Machine-learning estimates, not calculations

[ML-estimated HSE06] wurtzite GaN (P63mc), Na on Ga's site next to O on N's site: binding energy (positive if they attract) (Na_Ga(-2) + O_N(+1) → Na_Ga–O_N(-1)) = 1.84 eV
[ML-estimated HSE06] monoclinic hafnium dioxide (P21/c, monoclinic), Se-F pair (Se_O–F_i): binding energy (positive if they attract) (Se_O(+6) + F_i(0) → Se_O–F_i(+6)) = 1.63 eV
[ML-predicted HSE06] cubic diamond (carbon), Sn-Co pair (Sn_C–Co_i): binding energy (positive if they attract) (Sn_C(0) + Co_i(-1) → Sn_C–Co_i(-1)) = 1.23 eV
[estimated HSE06] 4H-silicon carbide, Be-Zr pair (Be_Si–Zr_C): binding energy (positive if they attract) (Fermi level at mid-gap) = 2.54 eV
[ML-predicted HSE06] 2H-tungsten diselenide (P63/mmc, hexagonal), Re-Re pair (Re_W–Re_W): binding energy (positive if they attract) (Fermi level at the valence band's top) = -0.48 eV
[ML-HSE06] HfZrO4 (HZO) (Pc, monoclinic), W-vacancy pair (W_Hf–V_Zr), an ordered alloy: binding energy (positive if they attract) (W_Hf(+2) + v_Zr(0) → W_Hf–v_Zr(+2)) = 0.22 eV
[ML-predicted HSE06] cubic boron arsenide (F-43m, cubic), Li-O pair (Li_i–O_i): binding energy (positive if they attract) (Fermi level at mid-gap) = 0.47 eV
[ML-HSE06] rhombohedral lanthanum aluminum oxide, vacancy-C pair (V_Al–C_i): binding energy (positive if they attract) (between neutral defects) = 8.01 eV